Neural-network predictions (not first-principles results):

With ML-r2SCAN, we obtain for ordered Ba0.25Ca0.75Al2(01-15) (R3m, No. 160) a work function Φ of 3.15 eV.